## Li2MnBaO4 (space group I-4m2)
ML-r²SCAN+U results
distance to the next conduction band of its spin: 0.48 eV

## Ca3 Mg3 O7 V1 (space group Immm, orthorhombic)
ML-r²SCAN+U results
distance to the next conduction band of its spin: 0.64 eV

## Bi2 Co1 O6 Ti1 (space group Pm, monoclinic)
ML-r²SCAN+U results
distance to the next conduction band of its spin: 0.62 eV

## Mg7 Mn6 O24 Sr1 Ti2 (space group Amm2, orthorhombic)
ML-r²SCAN+U results
distance to the next conduction band of its spin: 0.04 eV

## C₁₂H₈CoN₄ (space group C2/c, monoclinic)
ML-r²SCAN+rVV10 results
distance to the next conduction band of its spin: 0.01 eV

## Cs2 Np1 S6 U1 (space group P2₁/c, monoclinic)
ML-r²SCAN+rVV10 results
distance to the next conduction band of its spin: 0.01 eV

## Ce2 Cs2 Pa1 S6 (space group C2/m, monoclinic)
ML-r²SCAN+rVV10 results
distance to the next conduction band of its spin: 0.02 eV

## Ag16 Cu8 P8 Po1 S31 (space group P1, triclinic)
ML-r²SCAN results
distance to the next conduction band of its spin: 0.13 eV

## Ce2 Cl2 F2 Se1 (space group R3̄m, rhombohedral)
ML-r²SCAN+rVV10 results
distance to the next conduction band of its spin: 0.01 eV

## Ag2 Mn2 O5 U1 (space group C2/m, monoclinic)
ML-r²SCAN+rVV10 results
distance to the next conduction band of its spin: 0.41 eV

## F19 O1 V10 (space group Amm2, orthorhombic)
ML-r²SCAN+U results
distance to the next conduction band of its spin: 0.44 eV

## F8 Sn2 Tl1 V1 (space group P1̄, triclinic)
ML-r²SCAN+U+rVV10 results
distance to the next conduction band of its spin: 0.96 eV

## C₆H₁₆Cu₂Hf₂O₁₂ (space group P1̄, triclinic)
ML-r²SCAN+rVV10 results
distance to the next conduction band of its spin: 0.08 eV

## Ac4 Cu1 O16 Os2 Sc1 (space group P1̄, triclinic)
ML-r²SCAN+U results
distance to the next conduction band of its spin: 0.06 eV

## As1 Ni2 O6 Zn1 (space group R3, rhombohedral)
ML-r²SCAN+U results
distance to the next conduction band of its spin: 1.41 eV

## Br3 Cl10 Cu1 Rb4 Se2 (space group R3̄m, rhombohedral)
ML-r²SCAN+rVV10 results
distance to the next conduction band of its spin: 0.30 eV